{"compound": "tetragonal MgAs2", "space_group": "I4_122, No. 98", "system": "carbon-for-arsenic substitution, under the most favorable growth conditions for the defect", "method": "ML-r2SCAN with HSE06 band edges", "remark": "further charges may be stable", "formation energy with Fermi level in mid gap [eV]": 3.29}
{"compound": "SrMnTe3", "space_group": "Cmmm", "system": "(111) surface", "method": "ML-RPBE", "adsorption energy of H by RPBE [eV]": 0.35}
{"compound": "RhPb2/AlGaN2(000-1) Schottky contact", "method": "ML-r2SCAN with HSE06 band edges", "remark": "this method failed a lab check", "electron barrier [eV]": 3.04}
{"compound": "Zn", "space_group": "Im-3m", "system": "dilute In solute", "method": "ML-r²SCAN", "heat of solution from its element [eV]": 0.54}
{"compound": "cubic CoMgV4", "space_group": "F-43m, No. 216", "method": "ML-r²SCAN", "formation energy [eV/atom]": 0.11}
{"compound": "tetragonal BeAg2GeSe4", "space_group": "I-4, No. 82", "method": "ML-r2SCAN+rVV10", "predicted band gap [eV]": 1.15}
{"compound": "Lu2Mn3O7", "space_group": "Pnnm", "method": "ML-r²SCAN", "electron effective mass [m_e]": 2.9}
{"compound": "orthorhombic In2Sr2O5", "space_group": "Ima2, No. 46", "system": "fluorine-for-oxygen substitution", "method": "ML-HSE06", "remark": "further charges may be stable", "transition level above valence band (+1/0) [eV]": 2.31}